Neural-network predictions for known or invented materials:

glassy Lu₀.₄₆Ta₀.₄₄Y₀.₁O₁.₉₄ / ML-r²SCAN (remark: a learned potential made the glass) / static dielectric constant 17.1
Sr₂Ru₂O₇ [P6₃/mmc, hexagonal], (21-30) face / an ML model of the study of adsorption in HSE06+D4 (starting from r2SCAN's structures) / adsorption energy of OH by HSE06+D4 0.42 eV
ScRhSi₂ [Cmcm, orthorhombic], (001) face / ML-r²SCAN / work function 4.34 eV
tantalum dioxide (110) on top of germanium monosulfide (100) / ML-r2SCAN+rVV10 with HSE06 band edges (remark: this method failed a lab check) / electron barrier 0.64 eV